Within ML-r2SCAN, largely disordered PdY on amorphous ZrO2 with 7 O/nm² between them (remark: a learned potential made the glass; this method failed a lab check) is found to have an effective work function of 3.6 eV.

Ag3Zr on amorphous SiO2 was studied in ML-r2SCAN (remark: a learned potential made the glass), where its unrelaxed work of separation equals 0.4 J/m².

Within ML-r2SCAN, non-crystalline SiB₁.₀₂₁N₀.₁₀₆ (ρ = 2.212 g/cm³) (remark: a learned potential made the glass) is found to have a static dielectric constant of 19.

HgF₂·H₂O (space group P4/nmm) was studied in ML-r²SCAN+rVV10, where its bulk modulus equals 67 GPa.